Surrogate-model predictions

monoclinic hafnium(IV) oxide, silver-tin pair (Ag(Hf)–Sn(Hf))
functional: ML-HSE06
remark: shallow levels aren't counted
(3−/2−) CTL above the VBM: 2.05 eV

3C-SiC in F-43m, Be on Si's site next to Sn on C's site
functional: surrogate HSE06
remark: shallow levels aren't counted
(0/+) CTL below the CBM: 1.63 eV

corundum aluminum(III) oxide, diffusion of interstitial germanium, +2 charge state
functional: ML-predicted r²SCAN
migration barrier: 2.51 eV